Approximate values from a learned model for materials that may not exist

ML-HSE06 + spin-orbit coupling run on In0.75Ga0.25As/Al0.9375Ga0.0625As0.1875Sb0.8125 on InP(110) (remark: this method failed a lab check) finished: hole barrier from the first layer into the second = -0.27 eV
ML-HSE06 + spin-orbit coupling run on AlAsSb (43.75% Sb)/AlAsSb (93.75% Sb) heterojunction, pseudomorphic on InP(001) (remark: this method failed a lab check) finished: hole barrier from the first layer into the second = -0.50 eV